Surrogate-model predictions

{"formula": "ThTe(111) on Pt3Si(11-1)", "xc": "ML-r2SCAN+rVV10", "separation work [J/m2]": 4.51}
{"formula": "Pm-3m YPt3(111) on Pbcn W2C(010)", "xc": "ML-r2SCAN+rVV10", "separation work [J/m2]": 4.4}
{"formula": "interface between Rh(001) and Bi2O3(010)", "xc": "ML-r2SCAN+rVV10", "remark": "this method failed a lab check: a work of adhesion's change between two substrates", "ideal work of separation (W_sep) [J/m2]": 1.24}
{"formula": "AgIn5Se8(001) on YCuO2(11-22)", "xc": "ML-r2SCAN+rVV10", "separation work [J/m2]": 0.83}